# Learned estimates of DFT results (not first-principles results)

[ML-r2SCAN+rVV10] Sr24As28Te27 (Pm): bulk modulus B = 34 GPa
[ML-DFT (r2SCAN)] crystalline Cd3Co deposited on SiO2 (remark: a learned potential made the glass): work of separation W_sep without relaxation = 0.1 J m⁻²
[ML-DFT (r2SCAN)] orthorhombic ErCrB4 (Pbam, No. 55): intraband plasma frequency = 0.9 eV
[ML-DFT (r2SCAN)] amorphous W22Si19Se59 (remark: a learned potential made the glass): static dielectric constant = 9
[ML-DFT (r2SCAN)] orthorhombic Ni2RhPt (Pmma, No. 51): intraband plasma frequency = 5.6 eV
[ML-DFT (r2SCAN)] cubic gold (Au) (Fm-3m, No. 225), isolated Co solute atom: impurity solution energy relative to its pure element = 0.6 eV
[ML-r2SCAN+rVV10] monoclinic PmYU2P4 (P2/m, No. 10), interchange of one P atom and one U atom, charge: 0: formation energy of a close antisite pair = 6.9 eV
[ML-DFT (r2SCAN)] orthorhombic ScCo6Ge6 (Imm2, No. 44): modulus of elasticity in shear = 98 GPa